amorphous SiAlYON (22.9 at.% Si, 15.7 at.% Al, 1.6 at.% Y, 35.9 at.% O and 23.9 at.% N) by ML-r²SCAN (remark: a learned potential made the glass) -> formation energy per atom (ΔEf) -2.2 eV/atom
amorphous yttrium silicon strontium tantalum oxide (Si/(Y+Si+Sr+Ta) = 0.24, Sr/(Y+Si+Sr+Ta) = 0.19, Ta/(Y+Si+Sr+Ta) = 0.19) by ML-r²SCAN (remark: a learned potential made the glass) -> formation energy per atom (ΔEf) -3.4 eV/atom
amorphous S-Ga-Si (26 at.% Ga and 25 at.% Si, balance S) by ML-r2SCAN+D3 (remark: a learned potential made the glass) -> formation energy per atom (ΔEf) -0.4 eV/atom
amorphous Si49Al30Sc15Ti6 oxide by ML-r²SCAN (remark: a learned potential made the glass) -> formation energy per atom (ΔEf) -3.1 eV/atom
amorphous yttrium silicon titanium oxide (Si/(Y+Si+Ti) = 0.36, Ti/(Y+Si+Ti) = 0.17) by ML-r²SCAN (remark: a learned potential made the glass) -> formation energy per atom (ΔEf) -3.4 eV/atom
amorphous SiTiScON (25.3 at.% Si, 6.9 at.% Ti, 2.4 at.% Sc, 59.4 at.% O and 5.9 at.% N) by ML-r²SCAN (remark: a learned potential made the glass) -> formation energy per atom (ΔEf) -2.8 eV/atom
amorphous Te-As-Sb-Si (28 at.% As, 18 at.% Sb and 11 at.% Si, balance Te) by ML-r2SCAN+D3 (remark: a learned potential made the glass) -> formation energy per atom (ΔEf) 0.1 eV/atom
amorphous Se-Sb (18 at.% Sb, balance Se) by ML-r2SCAN+D3 (remark: a learned potential made the glass) -> formation energy per atom (ΔEf) 0.0 eV/atom